Machine-learning estimates, not calculations

crystal & space group & system & method & result \\
\hline
GaN & - & missing Ga atom complexed with interstitial Cr & ML-estimated DFT-HSE06 & binding energy Eb (> 0 is attractive) for V(Ga)^{2-} + Cr(i)^{1+} ⇌ (V(Ga)–Cr(i))^{1-} 4.82 eV \\
C & Fd-3m & interstitial Be complexed with interstitial Be & ML-estimated DFT-HSE06 & binding energy Eb (> 0 is attractive) for neutral defects 1.36 eV \\
4H-SiC & P63mc & interstitial Cl next to interstitial H & ML-predicted DFT-HSE06 & binding energy Eb (> 0 is attractive) for Cl(i)^{1+} + H(i)^{1-} ⇌ (Cl(i)–H(i))^{0} 1.48 eV \\
CuAu-I ordered InGaAs2 & P-4m2 & Cl on As's site next to interstitial F, an ordered alloy & ML-estimated DFT-HSE06 & binding energy Eb (> 0 is attractive) for neutral defects 1.57 eV \\
α-quartz GeO2 & P3121 & Mo on Ge's site next to N on O's site & ML-predicted DFT-HSE06 & binding energy Eb (> 0 is attractive) for Mo(Ge)^{1+} + N(O)^{0} ⇌ (Mo(Ge)–N(O))^{1+} 2.19 eV \\
cubic BN & - & F on the N site complexed with interstitial Cl & estimated DFT-HSE06 & binding energy Eb (> 0 is attractive) for F(N)^{1+} + Cl(i)^{1+} ⇌ (F(N)–Cl(i))^{2+} 1.08 eV \\
MgO & Fm-3m & K on Mg's site next to a vacancy of Mg & ML-DFT-HSE06 & binding energy Eb (> 0 is attractive) for Fermi energy at mid-gap -0.21 eV \\
cubic Y2O3 & Ia-3 & Zn on Y's site next to a vacancy of Y & surrogate DFT-HSE06 & binding energy Eb (> 0 is attractive) for neutral defects 1.36 eV \\